* SrCdSn2O6(0001) surface [R-3, No. 148]: ML-r²SCAN ionisation energy 5.10 eV
* melt-quenched amorphous Ga0.52Y0.38Ti0.1O1.55: ML-r²SCAN (remark: a learned potential made the glass) ΔEf -2.92 eV/atom
* Ba2Mg(FeO3)2 [R-3m, No. 166]: ML-r²SCAN+U conduction-band effective mass 12.8 mₑ
* melt-quenched amorphous Zn0.59Si0.41O1.41: ML-r²SCAN+rVV10 (remark: a learned potential made the glass) Young's modulus (Y) 77 GPa
* BiFe2ScO6 [R3, No. 146]: ML-r²SCAN bulk modulus 165 GPa
* Rb6LiTl2H9IrAu3 [P-3m1], at 300 K: ML-r²SCAN isotopically pure lattice thermal conductivity 0.60 W/(m K)
* Cs2Ba2Ca3H8Te2 [I4/mmm]: ML-r²SCAN elastic shear modulus 17.3 GPa
* CoAl(110) coating on BaO-ended BaTiO3(001) (cubic perovskite structure): ML-r²SCAN+rVV10 with HSE06 band edges n-type Schottky barrier height 1.60 eV